Learned estimates of DFT results for real and hypothetical materials (not first-principles results)

With ML-r2SCAN shifted to the HSE06 gap + SOC, we obtain for CsRbZnBr4 in I4mm a refractive index at 589 nm of 1.8.
Calculations on BaMgVF₆ in P3̄1c, no. 163 with ML-r2SCAN+U shifted to the HSE06 gap yield a refractive index at 589 nm of 1.5.